Properties predicted by machine learning (not first-principles results):

When Cs2Rb2P2O7 (C2/m) is calculated with ML-r2SCAN, the r2SCAN Eg w/o SOC is 5.05 eV.

We ran ML-r²SCAN+rVV10 on a-Hf-Nb-O-N (cation ratio Hf:Nb = 87:13, N/(N+O) = 0.5) (remark: a learned potential made the glass) and found that its mean bond distance is 2.132 Å.

When Ba10(VO4)6S (P-3) is calculated with ML-r2SCAN, the reflectance in the transparent region below the gap is 0.095.

We ran ML-r²SCAN+rVV10 shifted to the HSE06 gap on C13H14N4O4 (P-1) and found that its predicted optical absorption onset relative to Eg is 0.041 eV.

When a-SiGePOx (Si:Ge:P = 54:27:19) is calculated with ML-r²SCAN with HSE06's shift (remark: a learned potential made the glass; this method failed a lab check), the refractive index at 633 nm is 1.522.

When Be2SnSiP4 (Pmn21) is calculated with ML-r²SCAN+rVV10, the ρ_calc is 3.34 g/cc.

When YbMgAgPt (P4/nbm) is calculated with ML-r2SCAN, the 700–1350 nm absorption cross section per volume of a sphere in water in the small-particle limit is 3.83 μm²/μm³.

We ran ML-r2SCAN on HfSiIn (Cmcm) and found that its volume is 19.6 Å^3/atom.

We ran ML-r2SCAN on ErCu3O2(SO3)2I (Pmmn) and found that its phonon free energy at 600 K is -60 meV per atom.

We ran ML-r²SCAN+rVV10 shifted to the HSE06 gap on K4MgSb2 (R-3m) and found that its n⊥c (λ = 589 nm) is 2.74.

When Zr2Cu2Rh (P4/mbm) is calculated with ML-r2SCAN, the width of the hyperbolic region is 0.000 eV.

When Pd3Si4 (Immm) is calculated with ML-r2SCAN, the C12 is 138 GPa.

We ran ML-r²SCAN+rVV10 and r²SCAN on Hg2YInS5 (P4/mmm) and found that its frequency of the most intense IR-active phonon is 193 1/cm.

When Ta7FeNi8Au8 (R-3m) is calculated with ML-r2SCAN, the largest sphere-integrated spin magnetisation is 1.73 μB.

We ran ML-r²SCAN+rVV10 on Rb2AgYCl6 (R3) and found that its mh* (∥ c) is 4.1 m₀.

When BaTeO3 (R3m) is calculated with ML-r²SCAN+rVV10, the splitting of the top two valence bands is 0.869 eV.